| formula | theory | remark | work of adhesion (at most twice the metal's surface energy) [J/m²] |
|---|---|---|---|
| Re(0001)/B-terminated TaB2(0001) interface | ML-r²SCAN+rVV10 | this method failed a lab check | 4.6 |
| Ir(111) on Ta2B(101) (CuAl2 structure) | ML-r²SCAN+rVV10 | this method failed a lab check | 6 |
| Pt(001) on MoB(112) (α-MoB structure) | ML-r²SCAN+rVV10 | this method failed a lab check | 4.7 |
| Ir(111)/AlN(11−20) interface | ML-r²SCAN+rVV10 | this method failed a lab check | 2.4 |
| CuAu(101)/Ni2B(112) interface | ML-r²SCAN+rVV10 | this method failed a lab check | 2.9 |
| Ag(001)/BeO(10−10) interface | ML-r²SCAN+rVV10 | this method failed a lab check | 0.6 |
| Ag(111)/LiF(001) interface | ML-r²SCAN+rVV10 | this method failed a lab check | 0.36 |
| Sn(100) on La-ended La2SiO5(010) (X1 oxyorthosilicate structure) | ML-r²SCAN+rVV10 | this method failed a lab check | 0.6 |
| Sb(0001)/VSi-terminated V3Si(001) interface | ML-r²SCAN+rVV10 | this method failed a lab check | 0.6 |
| AgMg(110)/C-terminated MoC(0001) interface | ML-r²SCAN+rVV10 | this method failed a lab check | 2.1 |
| Ca(111)/YOF(0001) interface | ML-r²SCAN+rVV10 | this method failed a lab check | 0.46 |
| Sn(100)/BaO(110) interface | ML-r²SCAN+rVV10 | this method failed a lab check | 1.0 |
| CoAl(110)/LaPO4(010) interface | ML-r²SCAN+rVV10 | this method failed a lab check | 0.6 |
| Sn(100)/MgF2(100) interface | ML-r²SCAN+rVV10 | this method failed a lab check | 0.23 |
| Rh(001)/PbWO4(101) interface | ML-r²SCAN+rVV10 | this method failed a lab check | 1.0 |
| Sn(100)/graphite-type C(0001) interface | ML-r²SCAN+rVV10 | this method failed a lab check | 0.36 |
| Ir(111) on HfC(001) (rock salt structure) | ML-r²SCAN+rVV10 | this method failed a lab check | 3.4 |
| Fe(110)/TiAl-terminated Ti3AlN(001) interface | ML-r²SCAN+rVV10 | this method failed a lab check | 3.6 |
| Sb(0001)/Al-terminated AlB2(10−14) interface | ML-r²SCAN+rVV10 | this method failed a lab check | 0.6 |
| CuAu(101) on Ru-ended RuSi(111) (caesium chloride structure) | ML-r²SCAN+rVV10 | this method failed a lab check | 2.7 |
| Cr(110)/Si2N2O(010) interface | ML-r²SCAN+rVV10 | this method failed a lab check | 2.9 |
| CuPd(110)/SrVO3(110) interface | ML-r²SCAN+rVV10 | this method failed a lab check | 1.2 |
| Pd(111)/Sn-terminated Ti2SnC(0001) interface | ML-r²SCAN+rVV10 | this method failed a lab check | 3.4 |
| Ir(001)/VC(001) interface | ML-r²SCAN+rVV10 | this method failed a lab check | 3.9 |